Approximate values: calculated results with some random noise added.

If approximate HSE06 is used for the C-Ti pair (C_S–Ti_Mo) in 2H-moly disulfide, the resulting E_bind (C_S[0] + Ti_Mo[2−] → (C_S-Ti_Mo)[2−], energy released on pairing) is about -0.21 eV.
[approximate HSE06] The E_bind (C_O[2−] + Mg_Hf[2−] → (C_O-Mg_Hf)[4−], energy released on pairing) for the C-Mg pair (C_O–Mg_Hf) in monoclinic hafnium(IV) oxide (P21/c) is -1.1 eV.
Using approximate HSE06, we find that the E_bind (Fermi energy at mid-gap, energy released on pairing) for the C-Nb pair (C_O–Nb_Zr) in m-zirconium(IV) oxide is -0.13 eV.
Question: For the La-vacancy pair (La_Al–V_Al) in α-aluminum(III) oxide (R-3c) (remark: La_Al–v_Al(-3) may not be converged; La_Al–v_Al can rearrange into a lower defect; v_Al can rearrange into a lower defect), what is the E_bind (Fermi energy at the conduction band edge, energy released on pairing) in approximate HSE06? Answer: 0.6 eV.
The entry for the vacancy-H pair (V_Ge–H_i) in rutile germanium(IV) oxide (P42/mnm) (remark: the host may rearrange around v_Ge–H_i(+1); v_Ge–H_i can rearrange into a lower defect; v_Ge(0) can rearrange into a lower defect; the host may rearrange around v_Ge(0); v_Ge can rearrange into a lower defect) records the approximate HSE06 E_bind (V_Ge[0] + H_i[+] → (V_Ge-H_i)[+], energy released on pairing) as 1.9 eV.
